At the ML-r2SCAN level, the (10-11) surface of Ca2SeS [P-6m2] shows an ionization energy of 4.89 eV.
According to ML-r2SCAN, a (001) slab of monoclinic In₂Ta₃N₇ [C2/c, No. 15] has an ionization energy of 5.66 eV.
According to ML-r2SCAN, a (101̄) slab of triclinic Ca₃Ga₃N₅ [P1̄, No. 2] has an ionization energy of 3.43 eV.
According to ML-r2SCAN+rVV10, the (10-12) surface of SrAg2TeSe [P3m1] has an ionization energy of 4.70 eV.
According to ML-r2SCAN, the (10-10) surface of CaScB2H11 [P-3m1] has an ionization energy of 6.94 eV.
At the ML-r2SCAN+rVV10 level, a (101̄) slab of monoclinic RbPbPSe₄ [P2₁/m, No. 11] shows an ionization energy of 4.71 eV.
At the ML-r2SCAN+D4 level, a (111̄) slab of monoclinic Si₄OP₄H₂ [P2/m, No. 10] shows an ionization energy of 6.07 eV.
According to ML-r2SCAN, a (102) slab of tetragonal BeCdSn₂P₄ [I4̄2m, No. 121] has an ionization energy of 5.43 eV.
According to ML-r2SCAN, a (110) slab of orthorhombic Ti₂Ta₂O₉ [Pmmn, No. 59] has an ionization energy of 7.24 eV.
At the ML-r2SCAN level, a (011) slab of monoclinic Na₂ZnSiS₄ [C2/c, No. 15] shows an ionization energy of 5.24 eV.
At the ML-r2SCAN level, a (112̄0) slab of trigonal Be₅BO₅As [P3m1, No. 156] shows an ionization energy of 5.07 eV.
At the ML-r2SCAN level, a (010) slab of orthorhombic ordered Ba₀.₅Sr₀.₅TiO₃ [Pmn2₁, No. 31] shows an ionization energy of 6.00 eV.
According to ML-r2SCAN+rVV10, a (113) slab of orthorhombic In₁₅FeSn₇Se₃₁ [Fddd, No. 70] has an ionization energy of 5.15 eV.
At the ML-r2SCAN+rVV10 level, a (101̄) slab of monoclinic Cs₃Rb₂InBr₆ [C2/m, No. 12] shows an ionization energy of 4.90 eV.
According to ML-r2SCAN, the (101) surface of AgCd2GaS4 [I-42m] has an ionization energy of 5.96 eV.
According to ML-r2SCAN+rVV10, a (001) slab of monoclinic ordered Hf₀.₃₇₅Zr₀.₁₂₅Ti₀.₅O₂ [P2/c, No. 13] has an ionization energy of 7.66 eV.
At the ML-r2SCAN level, a (211̄) slab of monoclinic Os₂OBr₈ [C2/m, No. 12] shows an ionization energy of 6.46 eV.
According to ML-r2SCAN, a (100) slab of triclinic Ag₈Nb₂O₉ [P1̄, No. 2] has an ionization energy of 5.59 eV.
According to ML-r2SCAN, the (111) surface of KLiV2O6 [C2/c] has an ionization energy of 7.05 eV.
According to ML-r2SCAN+U, a (001) slab of tetragonal CsTlMnBr₄ [P4/nmm, No. 129] has an ionization energy of 5.64 eV.
According to ML-r2SCAN+rVV10, a (110) slab of orthorhombic ordered AlSb₀.₂₅As₀.₇₅ [Cmcm, No. 63] has an ionization energy of 5.44 eV.
According to ML-r2SCAN, the (010) surface of BaSrCa9Sn5Te18S [P-1] has an ionization energy of 4.77 eV.
At the ML-r2SCAN+D4 level, a (100) slab of triclinic C₂₃H₂₇BrO₄ [P1, No. 1] shows an ionization energy of 5.31 eV.
According to ML-r2SCAN, the (210) surface of HgZnSe2 [Pna21] has an ionization energy of 5.72 eV.
According to ML-r2SCAN+rVV10, a (201̄) slab of monoclinic Pr₃Si₂S₈I [C2/c, No. 15] (remark: 4f levels left out) has an ionization energy of 6.53 eV.
At the ML-r2SCAN level, a (101̄1) slab of rhombohedral ordered LiCaI₂.₆₂₅Br₀.₃₇₅ [R32, No. 155] shows an ionization energy of 6.34 eV.
According to ML-r2SCAN, a (010) slab of monoclinic LiNd₂TaO₆ [P2₁/c, No. 14] (remark: 4f levels left out) has an ionization energy of 6.30 eV.
According to ML-r2SCAN+D4, the (001) surface of AlPSe3 [C2/m] has an ionization energy of 5.78 eV.
According to ML-r2SCAN+rVV10, a (311̄) slab of monoclinic Cs₂HoScTe₄ [P2/m, No. 10] (remark: 4f levels left out) has an ionization energy of 4.32 eV.
According to ML-r2SCAN, the (102) surface of LiZn2InSe4 [I-42m] has an ionization energy of 5.96 eV.
At the ML-r2SCAN+rVV10 level, the (021) surface of LiVWO6 [P-1] shows an ionization energy of 8.37 eV.
According to ML-r2SCAN, the (001) surface of Ti2Co2SnSe [P-4m2] has an ionization energy of 3.93 eV.